Estimates for ideal, clean interfaces

crystal  functional  remark  ideal work of separation (W_sep) [J/m²]
Fm-3m BaF2(111) on Fm-3m Na2O(110)  ML-r2SCAN+rVV10  -  0.76
PdCoO2 (0001) (R-3m) deposited on HfO2 (210) (Pca21)  ML-r2SCAN+rVV10  this method failed a lab check: work of separation  2.21
P42/mnm IrO2(100) on P-3m1 HfS2(0001)  ML-r2SCAN+rVV10  this method failed a lab check: work of separation  0.99
PdCoO2 (0001) (R-3m) deposited on ZrO2 (001) (P42/nmc)  ML-r2SCAN+rVV10  this method failed a lab check: work of separation  2.26
Pm-3m ScPd3(110) on P63/mmc Mg(0001)  ML-r2SCAN+rVV10  -  3.24
VIr3 (100) (Pm-3m) deposited on V3Sn (100) (Pm-3n)  ML-r2SCAN+rVV10  -  5.39
TiSi2 (010) (Fddd) deposited on Bi2GeTe4 (0001) (R-3m)  ML-r2SCAN+rVV10  this method failed a lab check: work of separation  0.85
P6/mmm LaZn5(11-21) on R-3c Al2O3(01-12)  ML-r2SCAN+rVV10  this method failed a lab check: work of separation  1.2